Machine-learning estimates, not calculations

ML-estimated r2SCAN+rVV10 predicts that La<sub>2</sub>BiO<sub>2</sub>(101) covered by Ta<sub>2</sub>B(101) has a separation work of 2.64 J/m^2.
ML-estimated r2SCAN+rVV10 predicts that W<sub>2</sub>B(101) covered by NbGa<sub>3</sub>(001) has a separation work of 4.05 J/m^2.
ML-estimated r2SCAN+rVV10 gives YSi(001) covered by NbAu<sub>2</sub>(10-10) a separation work of 3.12 J/m^2.
ML-estimated r2SCAN+rVV10 predicts that Nb<sub>4</sub>N<sub>5</sub>(001) covered by Pd<sub>2</sub>Ge(10-10) has a separation work of 2.1 J/m^2.
ML-estimated r2SCAN+rVV10 predicts that AlInN<sub>2</sub>(100) [wurtzite (11-20)] covered by LiF(100) has a separation work of 0.73 J/m^2.
ML-estimated r2SCAN+rVV10 predicts that P6/mmm YB2(11-20) on I-42m Zr3GeO8(101) (remark: this method failed a lab check: work of separation) has a separation work of 2.79 J/m^2.
ML-estimated r2SCAN+rVV10 predicts that Zn<sub>3</sub>Mo<sub>2</sub>O<sub>9</sub>(001) covered by SrMoO<sub>4</sub>(112) has a separation work of 0.98 J/m^2.
ML-estimated r2SCAN+rVV10 predicts that PtGe(001) covered by YPt<sub>2</sub>(100) has a separation work of 2.88 J/m^2.
ML-estimated r2SCAN+rVV10 gives NbTe<sub>2</sub>(20-1) covered by Y<sub>3</sub>Ge<sub>4</sub>(001) a separation work of 1.09 J/m^2.
ML-estimated r2SCAN+rVV10 gives trigonal boria-type B<sub>2</sub>O<sub>3</sub>(01−11) with a Ca(001) overlayer (remark: this method failed a lab check: a work of adhesion's change between two substrates) an ideal work of separation (W<sub>sep</sub>) of 0.79 J/m^2.
ML-estimated r2SCAN+rVV10 predicts that NaI(110) covered by Zr<sub>2</sub>Si(001) (remark: this method failed a lab check: work of separation) has a separation work of 0.83 J/m^2.
ML-estimated r2SCAN+rVV10 gives Mg<sub>3</sub>NF<sub>3</sub>(100) covered by TiAl(101) (remark: this method failed a lab check: work of separation) a separation work of 1.03 J/m^2.
ML-estimated r2SCAN+rVV10 gives Bi<sub>2</sub>O<sub>2</sub>Se(112) covered by Rh(111) (remark: this method failed a lab check: work of separation) a separation work of 1.67 J/m^2.
ML-estimated r2SCAN+rVV10 predicts that ZrMo<sub>2</sub>O<sub>8</sub>(11-1) covered by NaYS<sub>2</sub>(10-11) has a separation work of 0.76 J/m^2.
ML-estimated r2SCAN+rVV10 gives Ba<sub>2</sub>SnO<sub>4</sub>(001) covered by AuSn<sub>4</sub>(010) (remark: this method failed a lab check: work of separation) a separation work of 0.59 J/m^2.
ML-estimated r2SCAN+rVV10 predicts that Li<sub>2</sub>O(111) covered by MnPt(101) (remark: this method failed a lab check: work of separation) has a separation work of 0.99 J/m^2.